Estimates for ideal, clean interfaces

## Fm-3m HfN(100)/Im-3m W(110)
surrogate r²SCAN+rVV10 results
work of separation: 3.73 J/m²